Compound, Symmetry, Method, Result
orthorhombic K₂Zn₃S₄, No. 72, ML-DFT-r2SCAN, optical dielectric constant calculated with r2SCAN 4.2
monoclinic BaCo₁₄Ni₄₂Pt₇Au₄, No. 12, ML-DFT-r2SCAN, ΔHf 0.0 eV per atom